Surrogate-model predictions

According to ML-estimated r2SCAN, interstitial Ge atoms carrying total charge 0 in BeO (wurtzite) has a migration barrier of 1.1 eV. According to ML-estimated r2SCAN, the Ta interstitial carrying total charge +3 in Ge (diamond-cubic) has a kinetic barrier to long-range diffusion of 1.42 eV.